Surrogate-model predictions

Q: What does ML-r²SCAN give for Zr migration by the interstitial mechanism in YOF (space group R-3m) (rhombohedral, charge +4)?
A: The migration barrier is 2.44 eV.

Task: estimate the ML-predicted HSE result for Ge_Mg-Cl_i in B1 MgO.
Answer: pair binding energy (Ge_Mg^{0} + Cl_i^{-} ⇌ (Ge_Mg-Cl_i)^{-}, > 0 is attractive) 0.82 eV

Task: estimate the estimated HSE result for Co_C-Ge_Si in 4H-SiC.
Answer: pair binding energy (Co_C^{3+} + Ge_Si^{0} ⇌ (Co_C-Ge_Si)^{3+}, > 0 is attractive) 0.24 eV

Q: What does estimated HSE give for P_O-Sn_Sc in C-type Sc2O3 (remark: shallow levels aren't counted)?
A: The (0/2−) transition level above the valence band is 4.75 eV.